Surrogate-model predictions

estimated r2SCAN+rVV10 run on tetragonal CuAl₂(101)/hexagonal Pt₂Si₃(101̄0) stack finished: work of separation = 2.27 J m-2
estimated r2SCAN+rVV10 run on Cmce CoGe2(110) on I-42d ZnSiAs2(101) (remark: this method failed a lab check: work of separation) finished: work of separation = 1.54 J m-2
estimated r2SCAN+rVV10 run on cubic Rb₂O(110)/cubic GaP(110) stack finished: work of separation = 0.58 J m-2
estimated r2SCAN+rVV10 run on I4/m Zr5Te4(110) on Cmcm ScGe2(010) finished: work of separation = 1.51 J m-2